Q: What does ML-HSE give for the lithium strontium silver phosphide LiSr2AgP2 (P-1, #2)?
A: The predicted energy gap is 1.40 eV.